At the ML-r²SCAN level, the (13-1) surface of YAu7Mo4O24 in P1 shows a γ_surf of 0.50 J/m².
At the ML-r²SCAN level, the (10-11) surface plane of rhombohedral Ca4ZrO6 (calcium zirconium oxide) in R-3c, #167 shows a γ_surf of 1.09 J/m².
At the ML-r²SCAN+rVV10 level, the (211) surface of AgPd2S4 in Fd-3m shows a γ_surf of 0.82 J/m².
According to ML-r²SCAN, rhombohedral Zn3ON(2-1-13) in R-3, #148 has a γ_surf of 0.80 J/m².
According to ML-r²SCAN, the (21-30) surface of Gd2O3 in P63/mmc has a γ_surf of 1.08 J/m².
At the ML-r²SCAN+rVV10 level, the (10-14) surface plane of rhombohedral Mg2CdI6 (magnesium cadmium iodide) in R3m, #160 shows a γ_surf of 0.23 J/m².
According to ML-r²SCAN+D4, the (110) surface of V2Ni5Ru in Pbam has a γ_surf of 2.88 J/m².
At the ML-r²SCAN level, the (11-20) surface of Ba2AlRhO6 in P63mc shows a γ_surf of 0.94 J/m².